Machine-learning estimates, not calculations

formula & method & remark & W_sep [J/m²] \\
\hline
polar orthorhombic hafnia-structured ZrO₂(210) covered by Ce(001) & ML-predicted r²SCAN+rVV10 & this method failed a lab check: a work of adhesion's change between two substrates & 1.95 \\